Rough figures, taken from calculations and perturbed at random

A nearest-neighbor pair of interstitial Na and substitutional Mg on the Si sublattice in low quartz (SiO2) was studied in approximate HSE06 (remark: the host may rearrange around Mg_Si–Na_i(+1)), where its ε(+1/0) − E_V equals 1.34 eV.